Estimates only: a machine-learned model predicted what each named method would give, and no value below is a calculation or measurement. Some random noise has been added.

In the case of an extra Ni atom between lattice sites at an interface site in the palladium monosilicide (MnP type)/silicon(110) stack (remark: an idealized interface), the dopant segregation energy (best interface site relative to the semiconductor interior, negative if the interface is preferred) from ML-estimated r2SCAN meta-GGA is about -1.37 eV.
With the ML-estimated r2SCAN meta-GGA functional, the best-site segregation energy (interface minus semiconductor interior) for the Al-on-Si substitution at the interface that silicon(001) forms with sodium (remark: an idealized interface) works out to -0.7 eV.
Turning to the Pt_i defect where La3In meets silicon(001) (remark: an idealized interface), the ML-estimated r2SCAN meta-GGA solute segregation energy (energy with the dopant at its preferred interface site less that with it in the semiconductor) amounts to about -2.9 eV.
Going by ML-estimated r2SCAN meta-GGA, the segregation energy (negative when the best interface site is more stable than a site inside the semiconductor) for the Bi-on-Si substitution at the interface between La3In and SiGe(110) (remark: an idealized interface) should be -1.8 eV.
For indium(101) deposited over S impurities at 1.4e15 cm⁻² on zinc oxide (11-20) (remark: this method failed a lab check: a work of adhesion's change between two substrates), the ML-estimated r2SCAN+rVV10 work of separation after relaxation is 0.37 J/m².
Note that the ML-estimated HSE06 hybrid DFT binding energy of the complex (> 0 is attractive) for neutral defects for the V_{Si}–V_{Zr} complex in zircon (ZrSiO4) is 3.71 eV.
The ML-estimated r2SCAN meta-GGA data give the relaxed adhesion energy (work per area to split the interface, minimized over which surface keeps the impurity) for an interface holding Mg at 0.19 monolayer coverage between cobalt aluminide (110) and Ta-terminated tungsten carbide-structured tantalum nitride (10-11) (remark: not checked against measurements) as 2.6 J/m².
At the ML-estimated r2SCAN meta-GGA level, the film-substrate work of separation (including relaxation, with the impurity remaining on the surface where it is more stable) for nickel monoaluminide (110) on WSi-terminated pentatungsten trisilicide (110) with F at a dose of 5.2e14 cm^-2 where the two meet (remark: not checked against measurements) is 1.09 J/m².
